Estimated by a model fitted to DFT

{"compound": "film of CuAu(101) on Ti₂N(111)", "method": "ML-r2SCAN+rVV10", "remark": "this method has passed no lab check, and failed one on pairs that react", "work of separation (WoS) [J/m2]": 2.6}
{"compound": "film of K(110) on TaN-ended ε-TaN-type TaN(11−21)", "method": "ML-r2SCAN+rVV10", "remark": "this method has passed no lab check, and failed one on pairs that react", "work of separation (WoS) [J/m2]": 1}